Surrogate-model predictions

I4/mmm MoSi2(101) on I4/mmm Ba2SnO4(001) was studied in surrogate r2SCAN+rVV10 (remark: this method failed a lab check: work of separation), where its W_sep equals 1.34 J/m^2.

Hf(0001) on BiOCl(001) (matlockite structure) was studied in surrogate r2SCAN+rVV10 (remark: this method failed a lab check: a work of adhesion's change between two substrates), where its W_sep equals 1.76 J/m^2.

Within surrogate r2SCAN+rVV10, NiS(11-20) (R3m)/NbBO4(100) (I41/amd) (remark: this method failed a lab check: work of separation) is found to have a W_sep of 0.96 J/m^2.

Within surrogate r2SCAN+rVV10, PtCoO2(01-12) (R-3m)/LaPb3(110) (Pm-3m) is found to have a W_sep of 2.01 J/m^2.

Within surrogate r2SCAN+rVV10, Fm-3m ZrO2(111) on Fm-3m Be2C(111) is found to have a W_sep of 0.75 J/m^2.

Ta2Ni(110) (I4/mcm)/Nd2O2Te(103) (I4/mmm) was studied in surrogate r2SCAN+rVV10 (remark: this method failed a lab check: work of separation), where its W_sep equals 2.11 J/m^2.

Within surrogate r2SCAN+rVV10, NbN(10-10) (P-6m2)/Y2C3(100) (I-43d) is found to have a W_sep of 2.08 J/m^2.

Within surrogate r2SCAN+rVV10, NiTe2(0001) (P-3m1)/PbTi3O7(001) (P21/m) (remark: this method failed a lab check: work of separation) is found to have a W_sep of 0.46 J/m^2.